Machine-learning estimates, not calculations

I4/mmm Hf3Te2(001) on Pca21 HfO2(100) by ML-predicted r2SCAN+rVV10 (remark: this method failed a lab check: work of separation) → work of separation 0.5 J/m²
MgAg(110)/MgCl2(0001) by ML-predicted r2SCAN+rVV10 (remark: this method failed a lab check: work of separation) → work of separation 0.2 J/m²
Fd-3m LaPt2(100) on P42/mnm SnO2(100) by ML-predicted r2SCAN+rVV10 (remark: this method failed a lab check: work of separation) → work of separation 2.5 J/m²
Tl(10-11)/Sn(100) by ML-predicted r2SCAN+rVV10 → work of separation 0.9 J/m²
fcc Co(110)/CaWO4(112) by ML-predicted r2SCAN+rVV10 (remark: this method failed a lab check: work of separation) → work of separation 1 J/m²
LiPb(10-11)/Nb5Se4(110) by ML-predicted r2SCAN+rVV10 → work of separation 1.1 J/m²
Cu(110)/CaAg(111) by ML-predicted r2SCAN+rVV10 → work of separation 2.2 J/m²
CaAg(010)/Cd(10-11) by ML-predicted r2SCAN+rVV10 → work of separation 1.5 J/m²
ScSi(010)/SrH2(100) by ML-predicted r2SCAN+rVV10 (remark: this method failed a lab check: work of separation) → work of separation 1.5 J/m²
SrHfO3(010)/CsH(100) by ML-predicted r2SCAN+rVV10 → work of separation 0.7 J/m²
P4/mmm FeNi(101) on Fm-3m Cu(100) by ML-predicted r2SCAN+rVV10 → work of separation 3.6 J/m²
Nb2Se3(10-1)/Rb2TeCl6(100) by ML-predicted r2SCAN+rVV10 (remark: this method failed a lab check: work of separation) → work of separation 0.2 J/m²
V3Si(100)/PrOCl(001) by ML-predicted r2SCAN+rVV10 (remark: this method failed a lab check: work of separation) → work of separation 0.7 J/m²
I4/mmm WSi2(110) on P63/mmc ZrNi3(0001) by ML-predicted r2SCAN+rVV10 → work of separation 4.4 J/m²
interface between Rh(001) and antifluorite-structured Li2O(110) by ML-predicted r2SCAN+rVV10 (remark: this method failed a lab check: a work of adhesion's change between two substrates) → work of separation 1.6 J/m²
La10Si8O3(10-10)/CdSnAs2(110) by ML-predicted r2SCAN+rVV10 (remark: this method failed a lab check: work of separation) → work of separation 1.4 J/m²
AlB2(10-11)/NaI(100) by ML-predicted r2SCAN+rVV10 (remark: this method failed a lab check: work of separation) → work of separation 0.3 J/m²
Ti2AlC(0001)/Mo(100) by ML-predicted r2SCAN+rVV10 → work of separation 4.4 J/m²
I4/mcm Mo5Si3(110) on I-42d CdSnAs2(110) by ML-predicted r2SCAN+rVV10 (remark: this method failed a lab check: work of separation) → work of separation 2.5 J/m²
Fm-3m Co(111) on P6/mmm BaAg5(10-10) by ML-predicted r2SCAN+rVV10 → work of separation 2.2 J/m²
ScPt3(100)/Ti3InN(100) by ML-predicted r2SCAN+rVV10 → work of separation 4.3 J/m²
C2/m Ta2Te3(20-1) on I4/mmm Mn2Au(103) by ML-predicted r2SCAN+rVV10 → work of separation 1 J/m²
interface between Hf(0001) and ruthenium diboride-structured RuB2(210) by ML-predicted r2SCAN+rVV10 (remark: this method has passed no lab check, and failed one on pairs that react) → work of separation 5 J/m²
Ni3P(101)/cubic C(111) by ML-predicted r2SCAN+rVV10 (remark: this method failed a lab check: work of separation) → work of separation 4.8 J/m²